Task: estimate the ML-DD-r2SCANH with spin-orbit coupling result for monoclinic CuInCr2O8 [C2/c, monoclinic].
Answer: excess of the least direct gap over the band gap by DD-r2SCANH 0.067 eV

Task: estimate the ML-r2SCAN result for rhombohedral La2MnPd4As3 [R-3m, rhombohedral].
Answer: lowest plasma frequency 1.79 eV

Q: What does ML-r2SCAN give for hexagonal LaCo4Ge4Pd2 [P-62m, hexagonal]?
A: The plasmonic quality −ε1/ε2 at 633 nm is 0.00.

Task: estimate the ML-r2SCAN result for monoclinic AuY6Se3S2 [C2/m, monoclinic].
Answer: density 6.11 g/cm³

Q: What does ML-r2SCAN give for orthorhombic SrAgAsO4 [Cmcm, orthorhombic]?
A: The vibrational free energy (50 K) is 58.3 meV/atom.

Task: estimate the ML-r2SCAN result for rhombohedral Zr4In3 [R3m, rhombohedral].
Answer: cohesive energy 4.56 eV/atom

Task: estimate the ML-r2SCAN+rVV10 shifted to the HSE06 gap result for Li2Y2ZrS6 [C2/m].
Answer: refractive index at 589 nm 2.60

Q: What does ML-r2SCAN give for monoclinic Na3YF6 [P21/c, monoclinic]?
A: The predicted least direct gap is 7.91 eV.

Q: What does ML-r2SCAN give for Y9Ta4In3Se2N5 [P4/mmm]?
A: The zero point energy is 38.6 meV/atom.

Q: What does ML-r2SCAN shifted to the HSE06 gap give for monoclinic Ba2NiGaO6 [C2/m, monoclinic]?
A: The birefringence at long wavelengths is 0.33.

Q: What does ML-r2SCAN+rVV10 give for tetragonal Y4Sc2Al3Ni3 [P-4m2, tetragonal]?
A: The reflectance (450 nm) is 50.4 %.

Q: What does ML-r2SCAN give for Ba4Ce3O10 [Cmce]?
A: The r2SCAN gap without the coupling is 2.63 eV.

Task: estimate the ML-r2SCAN result for tetragonal Mn2Ni9Ag [P4/mmm, tetragonal].
Answer: states at Fermi level 0.62 per eV per atom

Task: estimate the ML-r2SCAN+rVV10 result for SrZn2As2(0001)/TlInSe2(110).
Answer: shortest distance across 2.62 Å

Q: What does ML-r2SCAN give for tetragonal Mg5Ag3 [I4/mcm, tetragonal]?
A: The lowest plasma frequency is 4.90 eV.

Q: What does ML-r2SCAN give for hexagonal NiAu2Pb6 [P-62m, hexagonal]?
A: The cohesive energy with spin-orbit coupling is 2.63 eV/atom.